Properties predicted by machine learning (not calculations):

ML-r2SCAN+rVV10 with HSE06 band edges predicts that P-3m1 Nd2O2Se(0001) on P42/mnm TiO2(110) (remark: 4f levels left out) has a valence band discontinuity ΔEv (positive if higher in the film) of 2.18 eV.
ML-DFT (r2SCAN) gives a (10-10) slab of GaZn₃GdMgO₇ (P6₃mc) a surface formation energy of 1.21 J/m².
ML-r2SCAN+rVV10 gives the (10-3) surface of AgTeSeCl (P21/c) a surface formation energy of 0.31 J/m².
ML-r2SCAN+rVV10 predicts that a hexagonal MoTe₂(0001)/monoclinic NbSb₂(10-1) stack (remark: this method failed a lab check) has an ideal work of separation of 0.32 J/m².
ML-DFT (r2SCAN) gives HfCa₂O₄ (I4/mmm) (remark: without LO-TO splitting) a top zone-centre optical mode of 680 cm-1.
ML-r2SCAN+rVV10 predicts that amorphous Zn₀.₅₃Mg₀.₁₉Ge₀.₁₄Te₀.₁₄O₁.₂₈ (remark: a learned potential made the glass) has a mass density of 5.01 g/cc.
ML-DFT (r2SCAN) predicts that YIn3 on CdTe(001) has an interfacial energy of -0.12 J/m².
ML-r2SCAN+rVV10 gives amorphous As₀.₂Te₀.₃₉S₀.₄₁ (remark: a learned potential made the glass) a mass density of 4.28 g/cc.
ML-r2SCAN+rVV10 gives Cr(110) on an α-silicon nitride-structured Si₃N₄(10−10) substrate (remark: this method failed a lab check) an ideal work of separation of 3.23 J/m².
ML-r2SCAN+rVV10 gives a (10-1) slab of YSbTe₄ (C2/m) a surface formation energy of 0.25 J/m².
ML-DFT (r2SCAN) gives La2Ni3 on diamond(001) an interfacial energy of 3.03 J/m².
ML-DFT (r2SCAN) predicts that amorphous Fe₀.₈₇W₀.₀₉P₀.₀₄ (remark: a learned potential made the glass) has a mass density of 8.95 g/cc.
ML-r2SCAN+rVV10 predicts that a (11-2) slab of CoY₆Te₅ (C2/m) has a work function Φ of 3.28 eV.
ML-DFT (r2SCAN) gives UCuRa₂O₆ (P-1) (remark: without LO-TO splitting) a top zone-centre optical mode of 727 cm-1.
ML-DFT (r2SCAN) gives a (0001) slab of HfHSBr (R3m) a surface formation energy of 0.06 J/m².
an ML model of a dielectric-dependent hybrid + SOC predicts that LaLuO3/LaSc0.25Lu0.75O3 on SrSnO3(001) (remark: this method failed a lab check) has a valence band discontinuity ΔEv (positive if higher in the first layer) of 0.00 eV.